Surrogate-model predictions

monoclinic HfO2, Ni_i-Mn_i pair | estimated hybrid DFT (HSE06) (remark: shallow levels aren't counted) | charge-state transition level (+1/0) referenced to the VBM: 3.51 eV
wurtzite AlN (P63mc), Al on N's site next to Sr on Al's site | surrogate hybrid DFT (HSE06) (remark: shallow levels aren't counted) | charge-state transition level (-1/-2) referenced to the VBM: 4.83 eV
rutile GeO2, Al_Ge-Ag_Ge pair | ML-estimated hybrid DFT (HSE06) (remark: shallow levels aren't counted) | charge-state transition level (-1/-2) referenced to the VBM: 1.36 eV
HfZrO4 (Pc, No. 7), Si_Hf-P_O pair, an ordered alloy | surrogate hybrid DFT (HSE06) (remark: shallow levels aren't counted) | charge-state transition level (+5/+3) referenced to the VBM: 2.23 eV
InGaZnO4 (P2/m, No. 10), Na_i-Na_Zn pair, an ordered alloy | surrogate hybrid DFT (HSE06) (remark: shallow levels aren't counted) | charge-state transition level (+1/0) referenced to the VBM: 0.11 eV
cubic BAs (F-43m, No. 216), V_B-Nb_B pair | ML-estimated hybrid DFT (HSE06) (remark: shallow levels aren't counted) | charge-state transition level (-1/-2) referenced to the VBM: 1.58 eV
wurtzite GaN (P63mc), Cu on Ga's site next to Hf on Ga's site | ML-predicted hybrid DFT (HSE06) (remark: shallow levels aren't counted) | charge-state transition level (0/-1) referenced to the VBM: 1.27 eV
α-Al2O3 (R-3c, No. 167), O_i-Sn_Al pair | ML-estimated hybrid DFT (HSE06) (remark: shallow levels aren't counted) | charge-state transition level (+2/+1) referenced to the VBM: 0.89 eV